A fitted model's guesses for materials that may not exist

formula & symmetry & theory & elastic constant C11 [GPa] \\
\hline
Sr2AgAu4Al3 & P-4m2 & ML-r²SCAN & 105 \\
Er3Zn12Ir2Ru4Au3 & P4/mmm, no. 123 & ML-r²SCAN & 210 \\
CaBe3Ga2Cu2As4 & P-6m2, no. 187 & ML-r²SCAN & 175 \\
Y2CaAg2Al7 & R-3m & ML-r²SCAN & 160 \\
Sc4NiRu & P4/mmm, no. 123 & ML-r²SCAN & 163 \\
Ba2MgAl3 & Cm, no. 8 & ML-r²SCAN & 60 \\
CdH4C4O4 & C2/c, no. 15 & ML-r²SCAN & 50 \\
Mn2NbSe4 & C2/m, no. 12 & ML-r²SCAN & 92 \\
Nb2Zr3Sn4 & P21/c, no. 14 & ML-r²SCAN & 218 \\
CaIn2Ge2Bi2 & R3m & ML-r²SCAN & 76 \\
CoRhSn4 & I4/mcm, no. 140 & ML-r²SCAN & 180 \\
ordered In1.5Ga0.5Sn & Cmmm, no. 65 & ML-r²SCAN & 58 \\
LiRhIrSr & I-4m2, no. 119 & ML-r²SCAN & 154 \\
Mg2Ga2PN5 & P1, no. 1 & ML-r²SCAN & 323 \\
Zr8Pt3Na & P4/mmm, no. 123 & ML-r²SCAN & 184 \\
RhIrGe4 & P4/mmm, no. 123 & ML-r²SCAN & 185 \\
AuCuSiAl & Cmme, no. 67 & ML-r²SCAN & 178 \\
TiVGa2 & P4/mmm & ML-r²SCAN & 181 \\
SeH3I & P21/c, no. 14 & ML-r2SCAN+rVV10 & 15 \\
ScTa7Tc2C8 & I-42m, no. 121 & ML-r²SCAN & 559 \\
Ba2CoFe3Ge4 & P-4m2 & ML-r²SCAN & 112 \\
Ba4CaGeAl5 & P-6m2, no. 187 & ML-r²SCAN & 65 \\
MgAlIrO6 & P-31c, no. 163 & ML-r2SCAN+U & 310 \\
La2AgSi2 & C2/m & ML-r²SCAN & 121 \\